Au4Ba2GeZn3 in P-4m2 was studied in ML-r²SCAN, where its characteristic Debye temperature Θ equals 154 K.
Within ML-r2SCAN+rVV10, CS in P63mc (300 K) is found to have a lattice thermal diffusivity of 24.9 mm²/s.
LiMgCeS3 in P21/m was studied in ML-r2SCAN shifted to the HSE06 gap, where its α_direct at λ = 589 nm equals 0.0 per μm.
Within ML-r²SCAN, CrCuPbS4 in Imma is found to have a hole DOS effective mass of 1.71 mₑ.
C16H18NPS2 in P-1 was studied in ML-r2SCAN+rVV10, where its phonon free energy at 50 K equals 208.4 meV per atom.
Within ML-r2SCAN+U, Al3CuO10Pr3Rb in Pnma is found to have an elastic stiffness C66 of 94.1 GPa.
Within ML-r²SCAN, Ag2Au3Li in Fddd is found to have a Drude plasma energy (maximum over directions) of 7.35 eV.
AsPtZn in P63/mmc was studied in ML-r²SCAN, where its ρ_0 × λ equals 12.9 ×10⁻¹⁶ Ω m².